Estimates for ideal, clean interfaces

## Pm-3m PdCu3(100) on a Fd-3m iron(II,III) oxide (100) substrate
ML-predicted r²SCAN+rVV10 results
work of separation: 1.7 J/m²

## Pnma calcium orthogermanate (010) on an I-42d CuBSe2(101) substrate
ML-predicted r²SCAN+rVV10 results
work of separation: 1.2 J/m²

## Fm-3m aluminum(110) on a Fm-3m actinium dihydride (110) substrate
ML-predicted r²SCAN+rVV10 results
work of separation: 1 J/m²

## Fm-3m aluminum(111) on a Pm-3m TmIn3(111) substrate
ML-predicted r²SCAN+rVV10 results
work of separation: 1.6 J/m²

## Pm-3m NbRh3(100) on a P42/mnm magnesium fluoride (101) substrate
ML-predicted r²SCAN+rVV10 results
remark: this method failed a lab check: work of separation
work of separation: 0.8 J/m²

## RuAl(110) on GeO2(110) (rutile structure)
ML-predicted r²SCAN+rVV10 results
remark: this method failed a lab check: a work of adhesion's change between two substrates
work of separation: 1.6 J/m²

## Fm-3m potassium telluride (111) on a Fd-3m zinc aluminate (111) substrate
ML-predicted r²SCAN+rVV10 results
work of separation: 1.7 J/m²

## Fm-3m aluminum(111) on a Cmcm nickel monoboride (110) substrate
ML-predicted r²SCAN+rVV10 results
work of separation: 3.1 J/m²

## lanthanum(111) coating on lanthanum scandate (010)
ML-predicted r²SCAN+rVV10 results
remark: this method failed a lab check: a work of adhesion's change between two substrates
work of separation: 2.1 J/m²

## Pnma copper antimony disulfide (001) on a Cmm2 V2MoO8(010) substrate
ML-predicted r²SCAN+rVV10 results
work of separation: 0.6 J/m²

## Cmcm hafnium pentatelluride (010) on a P63/mmc ruthenium(0001) substrate
ML-predicted r²SCAN+rVV10 results
work of separation: 1.4 J/m²

## P63/mmc dysprosium(0001) on a F-43m YNiSb(110) substrate
ML-predicted r²SCAN+rVV10 results
remark: this method failed a lab check: work of separation
work of separation: 2.3 J/m²

## Fm-3m niobium nitride (100) on a P42/mnm zinc fluoride (100) substrate
ML-predicted r²SCAN+rVV10 results
remark: this method failed a lab check: work of separation
work of separation: 1.5 J/m²

## Pm-3m Pd3Sn(110) on Pnma Sr3SiO(100)
ML-predicted r²SCAN+rVV10 results
remark: this method failed a lab check: work of separation
work of separation: 2.3 J/m²

## Fm-3m TaC(100) on P42/mnm MgSb2O6(001)
ML-predicted r²SCAN+rVV10 results
remark: this method failed a lab check: work of separation
work of separation: 2.8 J/m²

## Pm-3m Sc3InN(100) on a Pm-3m LaPd3(100) substrate
ML-predicted r²SCAN+rVV10 results
work of separation: 3.6 J/m²